Machine-learning estimates, not calculations

Within surrogate r²SCAN+rVV10, a monoclinic Cu<sub>6</sub>Sn<sub>5</sub>(100)/cubic Y<sub>2</sub>Ti<sub>2</sub>O<sub>7</sub>(110) junction (remark: this method failed a lab check: work of separation) is found to have an interface separation energy of 0.72 J/m².

Within surrogate r²SCAN+rVV10, a cubic Sc<sub>3</sub>InN(100)/TiO<sub>2</sub>(100) (P4<sub>2</sub>/mnm) junction (remark: this method failed a lab check: work of separation) is found to have an interface separation energy of 2.26 J/m².

Within surrogate r²SCAN+rVV10, a body-centered cubic Mo(100)/body-centered cubic Ta(110) junction is found to have an interface separation energy of 4.86 J/m².

Pm-3m ZrRh3(110) on R-3c AlF3(10-14) was studied in surrogate r²SCAN+rVV10 (remark: this method failed a lab check: work of separation), where its interface separation energy equals 1.02 J/m².

Within surrogate r²SCAN+rVV10, AgMg(110) on CeO2(111) (fluorite structure) (remark: this method failed a lab check: a work of adhesion's change between two substrates) is found to have a work of interfacial separation per unit area of 1.54 J/m².

Within surrogate r²SCAN+rVV10, BaO-ended BaSnO<sub>3</sub>(001) covered by Zn(0001) (remark: this method failed a lab check: a work of adhesion's change between two substrates) is found to have a work of interfacial separation per unit area of 0.86 J/m².

Within surrogate r²SCAN+rVV10, a face-centered cubic Au(100)/orthorhombic NiSi(111) junction is found to have an interface separation energy of 2.77 J/m².

Within surrogate r²SCAN+rVV10, P-3m1 CaMg2As2(10-11) on P-3m1 BaMg2Sb2(0001) is found to have an interface separation energy of 0.89 J/m².